Surrogate-model predictions

| Crystal | Functional | Remark | Result |
|---|---|---|---|
| RbLuS2(0001) [R-3m] on a Pd3P2S8(0001) [P-3m1] substrate | surrogate r2SCAN+rVV10 | - | ideal work of separation (W_sep) 0.4 J/m2 |
| CuSe2(010) [Pnnm] on a Cr3C2(001) [Pnma] substrate | surrogate r2SCAN+rVV10 | - | ideal work of separation (W_sep) 2.9 J/m2 |
| Ge(100) [Fd-3m] on a CaZn2P2(0001) [P-3m1] substrate | surrogate r2SCAN+rVV10 | - | ideal work of separation (W_sep) 1 J/m2 |
| R-3m Bi2Te2Se(0001) on P-3m1 CaMg2As2(0001) | surrogate r2SCAN+rVV10 | - | ideal work of separation (W_sep) 0.5 J/m2 |
| LaBi(100) [Fm-3m] on a Mo3Si(100) [Pm-3n] substrate | surrogate r2SCAN+rVV10 | - | ideal work of separation (W_sep) 2.5 J/m2 |
| Cu2HgSiTe4(001) [I-42m] on a MoTe2(0001) [P63/mmc] substrate | surrogate r2SCAN+rVV10 | - | ideal work of separation (W_sep) 0.3 J/m2 |
| LiPd(10-11) [P-6m2] on an Ag2GeS3(100) [Cmc21] substrate | surrogate r2SCAN+rVV10 | this method failed a lab check: work of separation | ideal work of separation (W_sep) 1.5 J/m2 |
| Rh2O3(010) [Pbcn] on a Gd3NbO7(100) [Cmcm] substrate | surrogate r2SCAN+rVV10 | - | ideal work of separation (W_sep) 2 J/m2 |
| BaNb4O6(001) [P4/mmm] on a Ru(10-11) [P63/mmc] substrate | surrogate r2SCAN+rVV10 | - | ideal work of separation (W_sep) 2.3 J/m2 |
| AlGaAs2(001) [P-4m2] [zincblende (100)] on a NiO(100) [Fm-3m] substrate | surrogate r2SCAN+rVV10 | - | ideal work of separation (W_sep) 1 J/m2 |
| TmMg(100) [Pm-3m] on a HfW2(100) [Fd-3m] substrate | surrogate r2SCAN+rVV10 | - | ideal work of separation (W_sep) 4 J/m2 |
| GaS(0001) [P63/mmc] on a Li2O(111) [Fm-3m] substrate | surrogate r2SCAN+rVV10 | - | ideal work of separation (W_sep) 0.3 J/m2 |
| CaCN2(11-20) [R-3m] on a BN(0001) [P63/mmc] substrate | surrogate r2SCAN+rVV10 | - | ideal work of separation (W_sep) 0.3 J/m2 |
| interface between La(001) and ZrN(001) (rock salt type) | surrogate r2SCAN+rVV10 | this method has passed no lab check, and failed one on pairs that react | separation work 1.9 J/m2 |
| Pt(100) [Fm-3m] on a K2PtCl4(100) [P4/mmm] substrate | surrogate r2SCAN+rVV10 | this method failed a lab check: work of separation | ideal work of separation (W_sep) 0.3 J/m2 |
| ZrSi2(010) [Cmcm] on a Cr5B3(001) [I4/mcm] substrate | surrogate r2SCAN+rVV10 | - | ideal work of separation (W_sep) 6.3 J/m2 |